Estimates for ideal, clean interfaces

With ML-predicted r²SCAN+rVV10, we obtain for tetragonal Ba₂Nb₅O₉(001)/cubic ScAl₃(100) a work of separation of 1.8 J/m². Calculations on hexagonal LaCu₂(10-10)/hexagonal NiAs(10-10) with ML-predicted r²SCAN+rVV10 yield a work of separation of 2.7 J/m². With ML-predicted r²SCAN+rVV10, we obtain for an Ir(111)/YAlO₃(100) stack (remark: this method failed a lab check: a work of adhesion's change between two substrates) a work of separation of 1.4 J/m². With ML-predicted r²SCAN+rVV10, we obtain for cubic ZrRu(100)/tetragonal RbAlF₄(111) (remark: this method failed a lab check: work of separation) a work of separation of 1.1 J/m². With ML-predicted r²SCAN+rVV10, we obtain for tetragonal Ta₅Si₃(110)/hexagonal Pd₂Ge(11-21) a work of separation of 3.9 J/m². Calculations on tetragonal NbRu(101)/cubic SrPd₂(100) with ML-predicted r²SCAN+rVV10 yield a work of separation of 2.9 J/m². With ML-predicted r²SCAN+rVV10, we obtain for rhombohedral ZnSnF₆(11-20)/orthorhombic PbO(100) a work of separation of 0.4 J/m². Calculations on I-42d AgInTe2(110) on R-3m Sr2NBr(10-11) with ML-predicted r²SCAN+rVV10 yield a work of separation of 0.8 J/m².